According to ML-r2SCAN, CuNb(PO4)2 (P21/m) (at 300 K) has a coherences' conductivity κC as a percentage of total lattice thermal conductivity of 7.6. At the ML-r2SCAN level, triclinic CuCdSiCO3F6 (P-1) (absolute temperature 300 K) shows a coherences' conductivity κC as a percentage of total lattice thermal conductivity of 20.4. At the ML-r2SCAN+U level, monoclinic InMn3ScF11 (P21/c) (absolute temperature 300 K) shows a coherences' conductivity κC as a percentage of total lattice thermal conductivity of 39.0. At the ML-r2SCAN+U level, rhombohedral In3VMn2F13 (R3m) (absolute temperature 300 K) shows a coherences' conductivity κC as a percentage of total lattice thermal conductivity of 45.7.